Machine-learning estimates for real and hypothetical materials:

We ran ML-DFT (r2SCAN) on scandium copper silicide (ScCu4Si2) (P4_2/mnm, no. 136) and found that its interband part of Im ε(ω) at a photon energy of 0.5 eV is 78. When uranium gallium cobalt silicide (U3Ga2Co4Si6) (I4/mmm, no. 139) is calculated with ML-DFT (r2SCAN), the interband part of Im ε(ω) at a photon energy of 0.5 eV is 56. When TiNbZnIn intermetallic (Pmmm, no. 47) is calculated with ML-DFT (r2SCAN), the interband part of Im ε(ω) at a photon energy of 0.5 eV is 55. We ran ML-DFT (r2SCAN) on SrMgScCu2Ge2 (Fddd, no. 70) and found that its interband part of Im ε(ω) at a photon energy of 0.5 eV is 30.0. We ran ML-DFT (r2SCAN) on Y5Pd2Sn intermetallic (I4/mcm, no. 140) and found that its interband part of Im ε(ω) at a photon energy of 0.5 eV is 67. When strontium zirconium magnesium germanide (SrZr4Mg2Ge4) (I-42m, no. 121) is calculated with ML-DFT (r2SCAN), the interband part of Im ε(ω) at a photon energy of 0.5 eV is 38.3. When calcium gallium germanide (Ca2GaGe2) (C2/m, no. 12) is calculated with ML-DFT (r2SCAN), the interband part of Im ε(ω) at a photon energy of 0.5 eV is 29.3. We ran ML-DFT (r2SCAN) on LaPt3Sn (P4mm) and found that its interband part of Im ε(ω) at a photon energy of 0.5 eV is 35.1.